Output of a DFT surrogate

[ML-DFT-r2SCAN] iron aluminum iridium oxide (Fe₃AlIr₂O₉) in P6₃/mcm, hexagonal: formation energy = -1.54 eV/atom
[ML-DFT-r2SCAN] platinum ruthenium oxide (Pt₂RuO₆) in Pnnm, orthorhombic: formation energy = -0.80 eV/atom